Machine-learning estimates, not calculations

| crystal | theory | remark | result |
|---|---|---|---|
| orthorhombic NiB (010) on a cubic LuIr2 (110) substrate | ML-predicted r2SCAN+rVV10 | - | separation work 3.72 J/m² |
| Cu (111)/Ti-terminated Ti3AlC2 (0001) | ML-predicted r2SCAN+rVV10 | this method has passed no lab check, and failed one on pairs that react | ideal work of separation (W_sep) 4.12 J/m² |
| tetragonal NbTe4 (110) on a cubic RhSi (110) substrate | ML-predicted r2SCAN+rVV10 | - | separation work 1.05 J/m² |
| R-3m La2GeI2(0001) on I4/mmm Bi2O2Se(101) | ML-predicted r2SCAN+rVV10 | - | separation work 0.26 J/m² |
| cubic MgAu (110) on a cubic LaRu2 (100) substrate | ML-predicted r2SCAN+rVV10 | - | separation work 2.42 J/m² |
| cubic Au (100) on a rhombohedral RbNdO2 (10-14) substrate | ML-predicted r2SCAN+rVV10 | this method failed a lab check: work of separation | separation work 0.94 J/m² |
| trigonal Ta2N (11-2-1) on a hexagonal Ti3Al (10-10) substrate | ML-predicted r2SCAN+rVV10 | - | separation work 4.49 J/m² |
| cubic K (110) on a cubic RbI (100) substrate | ML-predicted r2SCAN+rVV10 | this method failed a lab check: work of separation | separation work 0.18 J/m² |
| cubic V3Si (100) on a cubic Mo3Si (100) substrate | ML-predicted r2SCAN+rVV10 | - | separation work 5.12 J/m² |
| Ce (001)/SnO (001) | ML-predicted r2SCAN+rVV10 | this method failed a lab check: a work of adhesion's change between two substrates | ideal work of separation (W_sep) 0.92 J/m² |
| Mg(0001) on Mo-ended SrMoO3(001) (cubic perovskite structure) | ML-predicted r2SCAN+rVV10 | this method has passed no lab check, and failed one on pairs that react | ideal work of separation (W_sep) 1.52 J/m² |
| trigonal Ta2C (10-10) on a hexagonal YSi2 (10-10) substrate | ML-predicted r2SCAN+rVV10 | - | separation work 4.04 J/m² |
| cubic TbAs (100) on a hexagonal WSe2 (0001) substrate | ML-predicted r2SCAN+rVV10 | this method failed a lab check: work of separation | separation work 0.37 J/m² |
| cubic V3Si (111) on an orthorhombic YSi (010) substrate | ML-predicted r2SCAN+rVV10 | - | separation work 2.39 J/m² |
| Rh(001) on NiSi(210) (MnP structure) | ML-predicted r2SCAN+rVV10 | this method has passed no lab check, and failed one on pairs that react | ideal work of separation (W_sep) 4.53 J/m² |
| tetragonal In (101) on a cubic GaSb (111)A substrate | ML-predicted r2SCAN+rVV10 | this method failed a lab check: work of separation | separation work 1.02 J/m² |
| tetragonal Pa (110) on an orthorhombic IrSi (010) substrate | ML-predicted r2SCAN+rVV10 | - | separation work 4.87 J/m² |
| hexagonal WN (0001) on a cubic CaS (100) substrate | ML-predicted r2SCAN+rVV10 | this method failed a lab check: work of separation | separation work 1.39 J/m² |
| Pnma SrNbO3(100) on P63/mmc PtSb(10-10) | ML-predicted r2SCAN+rVV10 | - | separation work 1.49 J/m² |
| tetragonal NbP (103) on a cubic NaCl (100) substrate | ML-predicted r2SCAN+rVV10 | this method failed a lab check: work of separation | separation work 0.32 J/m² |
| Pm-3m NiAl(110) on P-4m2 AlInAs2(112) [zincblende (110)] | ML-predicted r2SCAN+rVV10 | this method failed a lab check: work of separation | separation work 1.55 J/m² |
| orthorhombic NbB (111) on a hexagonal Ru (0001) substrate | ML-predicted r2SCAN+rVV10 | - | separation work 5.4 J/m² |
| cubic ZrB12 (110) on a cubic K (110) substrate | ML-predicted r2SCAN+rVV10 | - | separation work 1.43 J/m² |
| cubic K2S (111) on a cubic KHgF3 (100) substrate | ML-predicted r2SCAN+rVV10 | - | separation work 1.5 J/m² |
| orthorhombic YGe (111) on a tetragonal MgSb2O6 (101) substrate | ML-predicted r2SCAN+rVV10 | this method failed a lab check: work of separation | separation work 2.29 J/m² |
| hexagonal YSi2 (10-10) on a hexagonal AlB2 (10-11) substrate | ML-predicted r2SCAN+rVV10 | - | separation work 1.83 J/m² |
| I4/mcm Zr2Ni(101) on Immm RbO(011) | ML-predicted r2SCAN+rVV10 | this method failed a lab check: work of separation | separation work 0.86 J/m² |
| trigonal BaMg2Sb2 (10-11) on a tetragonal MgSb2O6 (100) substrate | ML-predicted r2SCAN+rVV10 | - | separation work 0.97 J/m² |
| hexagonal AuSn (10-10) on a tetragonal SrNb4O6 (001) substrate | ML-predicted r2SCAN+rVV10 | - | separation work 1.07 J/m² |
| monoclinic Te2O5 (001) on a tetragonal ZnF2 (101) substrate | ML-predicted r2SCAN+rVV10 | - | separation work 0.96 J/m² |
| Zn (0001)/V-terminated SrVO3 (001) | ML-predicted r2SCAN+rVV10 | this method has passed no lab check, and failed one on pairs that react | ideal work of separation (W_sep) 0.82 J/m² |
| Pnma NiGe(001) on P42/mnm IrO2(101) | ML-predicted r2SCAN+rVV10 | - | separation work 2.06 J/m² |